A fitted model's guesses for real and hypothetical materials (not calculations):

Task: estimate the ML-r2SCAN, quasi-harmonic to first order result for NiCd in Fd-3m.
Answer: r2SCAN-calculated average linear thermal expansivity at T = 300 K 15.8 ppm/K

Task: estimate the ML-r2SCAN+rVV10, quasi-harmonic to first order result for K2CoSnTeSe6 in P-1.
Answer: r2SCAN-calculated average linear thermal expansivity at T = 300 K 23.4 ppm/K

Q: What does ML-r2SCAN, quasi-harmonic to first order give for SrOsO3 in P21/c?
A: The r2SCAN-calculated average linear thermal expansivity at T = 300 K is 6.8 ppm/K.

Q: What does ML-r2SCAN give for Pr3BrCl2O3 in P4/nmm?
A: The direction-averaged coefficient of linear thermal expansion (CLTE) at 300 K is 15.9 ppm/K.

Task: estimate the ML-r2SCAN, quasi-harmonic to first order result for Ni15CuGe4 in P4/mmm.
Answer: r2SCAN-calculated average linear thermal expansivity at T = 300 K 12.0 ppm/K

Q: What does ML-r2SCAN, quasi-harmonic to first order give for Fr3NaLi2Fe2F12 in Pn-3m?
A: The r2SCAN-calculated average linear thermal expansivity at T = 300 K is 35.1 ppm/K.

Task: estimate the ML-r2SCAN, quasi-harmonic to first order result for RuAsTe in P2/m.
Answer: r2SCAN-calculated average linear thermal expansivity at T = 300 K 7.5 ppm/K

Task: estimate the ML-r2SCAN result for aluminum vanadate in Pbcn.
Answer: direction-averaged coefficient of linear thermal expansion (CLTE) at 300 K 6.9 ppm/K

Task: estimate the ML-r2SCAN result for Ga6C3N2 in R-3m.
Answer: direction-averaged coefficient of linear thermal expansion (CLTE) at 300 K 6.5 ppm/K

Task: estimate the ML-r2SCAN, quasi-harmonic to first order result for Ti3NbB4 in Pm.
Answer: r2SCAN-calculated average linear thermal expansivity at T = 300 K 5.8 ppm/K

Task: estimate the ML-r2SCAN, quasi-harmonic to first order result for Zr3Ti2Cr3In16Pd in Pmmm.
Answer: r2SCAN-calculated average linear thermal expansivity at T = 300 K 14.2 ppm/K

Task: estimate the ML-r2SCAN, quasi-harmonic to first order result for BiInFeS4 in Imma.
Answer: r2SCAN-calculated average linear thermal expansivity at T = 300 K 11.1 ppm/K

Q: What does ML-r2SCAN, quasi-harmonic to first order give for Eu3CBi in Pm-3m?
A: The r2SCAN-calculated average linear thermal expansivity at T = 300 K is 14.1 ppm/K.

Q: What does ML-r2SCAN, quasi-harmonic to first order give for MnAsSe in Pmn21?
A: The r2SCAN-calculated average linear thermal expansivity at T = 300 K is 14.2 ppm/K.

Q: What does ML-r2SCAN give for Cu3As4 in Immm?
A: The direction-averaged coefficient of linear thermal expansion (CLTE) at 300 K is 15.8 ppm/K.

Task: estimate the ML-r2SCAN+rVV10 result for ordered In0.5Ga0.5As0.875P0.125 in F-43m.
Answer: direction-averaged coefficient of linear thermal expansion (CLTE) at 300 K 5.7 ppm/K